# A fitted model's guesses for materials that may not exist (not calculations)

We ran an ML model of a learned potential on amorphous Al79Mg18Si3 oxide and found that its density (d) is 2.87 g/cm^3.